Approximate values: calculated results with some random noise added.

The predicted (0/2+) defect level above the top of the valence band for a pair made of substitutional Ta on the Hf site and interstitial N (Ta_Hf–N_i) in baddeleyite-type hafnium dioxide (remark: Ta_Hf–N_i can rearrange into a lower defect), using approximate PBE0, is 2.6 eV.
The approximate r2SCAN meta-GGA value of the energy barrier for migration along [1 0 0] for interstitial Li diffusion in ordered ferroelectric hafnium zirconate (Pc, q = +1) is 1.08 eV.
If you need the migration energy for two-dimensional diffusion in the (0 0 1) plane for interstitial H diffusion in wurtzite beryllia (P6_3mc, q = -1), approximate HSE06 hybrid DFT gives 1.7 eV.
For reference, the approximate HSE06 hybrid DFT ΔE_m for 3D migration for interstitial Zr diffusion in zinc-blende ZnSe (F-43m, q = +2, unpaired electrons: 2) (remark: The search reached its limit of time before it had tried every likely hop, so a lower path is likelier than usual; If the spin changes on the way, to 0 unpaired electrons, the barrier in r2SCAN could be as low as 0.74 eV; If the spin changes on the way, to 0 unpaired electrons, the barrier in HSE06 could be as low as 0.90 eV) is 1.3 eV.
In the case of Cr migration by the vacancy mechanism in Pt (Fm-3m, fcc, on Pt's site, paired with a vacancy of Pt) (remark: In r2SCAN the guest polarises the host, so that the supercell has 14 Bohr magnetons at the lowest form, and 8 at the saddle), the solute–vacancy binding energy E_b (E_b > 0 for attraction) from approximate r2SCAN meta-GGA is 0.1 eV.
Note on CdCl2/WSSe bilayer: conduction band discontinuity ΔE_c (positive if higher in CdCl2) with approximate r²SCAN+rVV10 with HSE06 band edges is 0.30 eV.
In approximate HSE06 hybrid DFT, the donor ionization energy (0/1+) associated with a pair made of a missing Zn atom and interstitial H (v_Zn–H_i) in wurtzite zinc(II) oxide is 2.31 eV.
For the (1-/0) defect level below the bottom of the conduction band for a pair made of substitutional C on the O site and substitutional Sr on the Zr site (CO–SrZr) in monoclinic zirconium oxide (P2_1/c), the approximate HSE06 hybrid DFT value is 1.70 eV.
For the acceptor ionization energy (1-/0) of B on Ge's site next to N on Ge's site in diamond-cubic Ge (Fd-3m), approximate HSE06 hybrid DFT yields about 0.80 eV.
For reference, the approximate r²SCAN with HSE06 band edges n-type Schottky barrier for In on top of AlGaN2(000-1) (remark: this method failed its lab check) is about 3.1 eV.
Estimated site energy when replacing silicon in the interior of Si0.5Ge0.5, with the main interface site taken as zero for the Si0.5Ge0.5/Ge(001) heterojunction with an interfacial Ge or Si atom replaced by Pb (1.55 × 10¹⁴ atoms per square centimeter) (remark: the alloy is an ordered stand-in) (approximate r2SCAN meta-GGA): about 0.10 eV.
Density functional theory with approximate r²SCAN (Ansatz, on VASP's structure) puts the electron SBH shift for B substituting for Si in plane 5 (site 2, 4 Si neighbors) at the a-Ti0.50Si0.50/Si interface, sample 10 at 1.17 eV.
